Estimates, from a fitted model

For each compound: ML-estimated band gap energy [eV]; ML-estimated volume per atom [Å³]; ML-estimated bulk modulus [GPa]
Bi₂SnPbSe₅.₉₂S₀.₀₈: 0.52, 28, 40.7
Tl₂Sn(FeS₃)₂: 1.16, 24, 29.2
Cs₃Bi₁.₆₆Sb₀.₃₄Br₉: 2.51, 38, 12.8
lutetium sesquiselenide: 2.41, 27, 55
KCa1.98Ba0.02Nb3O10: 3.50, 13.8, 96
La₁.₁₂Bi₀.₈₈S₃: 1.06, 24, 60
Bi₀.₇₅Dy₀.₂₅VO₄: 2.63, 13.8, 86
La₂Mg₃Se₁₉Cd₁₃: 2.06, 27, 51
Ag₃Mn₃AsGe₃O₁₃: 2.86, 12.9, 104
Sr₂NiAs₀.₀₄P₁.₉₆O₈: 4.51, 13.2, 83
Zn2Sb2S5: 2.00, 23, 31.9
CsB₃P₂S₁₀: 3.46, 23, 16.0
Y₆Cu₃Ag₂S₁₃: 2.10, 21, 72
thulium(III) hydride: 2.47, 9.1, 91
Mg₂HP: 1.91, 16.7, 46.8
ScNbPb₁.₂Fe₀.₈O₆: 1.82, 12.6, 134